a RaSe2O(010) slab in Cmm2, #35 was studied in ML-r2SCAN+rVV10, where its surface energy equals 0.44 J/m².
Within ML-r2SCAN+rVV10, a CS(100) slab in Cmcm, #63 is found to have a surface energy of 0.11 J/m².